Machine-learning estimates, not calculations

## trigonal Ni2In3 (10-10) on top of orthorhombic Ag2BaSnSe4 (010)
ML-predicted r²SCAN+rVV10 results
remark: this method failed a lab check: work of separation
ideal work of separation (W_sep): 1.17 J/m^2

## Pm-3m CoGa(111) on Pnma LaYO3(100)
ML-predicted r²SCAN+rVV10 results
remark: this method failed a lab check: work of separation
ideal work of separation (W_sep): 1.87 J/m^2